Estimates, from a fitted model

ML-estimated band gap E_g [eV]:
Cs2F8Mg2Sr: 9.82
YInS$_{2.95}$Se$_{0.05}$: 2.06
ZnCr$_2$Se$_{3.68}$S$_{0.32}$: 1.33
Dy$_2$S$_{2.94}$Se$_{0.06}$: 2.73
H$_4$O$_6$PdSi$_4$: 4.94
Cs$_6$Dy$_{21}$Se$_{27.2}$Te$_{6.8}$Cl: 1.61
Ba$_3$Sb$_2$: 0.81
S$_6$Tb$_3$Tm: 2.16